Machine-learning estimates, not calculations

Within surrogate HSE, Ta on Ge's site next to a vacancy of Ge in diamond-cubic Ge (Fd-3m) is found to have an E_bind for Fermi level at the conduction band minimum (positive means attraction) of 1.81 eV. Within surrogate r²SCAN, Br migration by the vacancy mechanism in Al2O3 (R-3c) (corundum, on O's site, paired with a vacancy of O, charge +3) is found to have a migration barrier of 2.33 eV. A defect pair of a Mg-on-Si substitution and the N interstitial in low quartz (SiO2) was studied in ML-predicted HSE, where its E_bind for Mg_Si^{2-} + N_i^{-} -> (Mg_Si–N_i)^{3-} (positive means attraction) equals -1.48 eV. Within estimated HSE, a defect pair of the Cu interstitial and the Cu interstitial in monoclinic HfO2 is found to have an E_bind for neutral pair from neutral constituents (positive means attraction) of 1.31 eV. Within estimated HSE, a defect pair of a Bi-on-Si substitution and a Hf-on-C substitution in 4H-SiC (remark: shallow levels aren't counted) is found to have a transition level ε(3+/2+) measured from the VBM of 0.41 eV. A defect pair of an Al-on-Zr substitution and the Zr vacancy in monoclinic ZrO2 was studied in estimated HSE (remark: shallow levels aren't counted), where its transition level ε(-/3-) measured from the VBM equals 2.06 eV. Interstitial Sn (Sn_i) diffusion in Si (charge state +1) was studied in estimated r²SCAN, where its migration barrier equals 1.1 eV.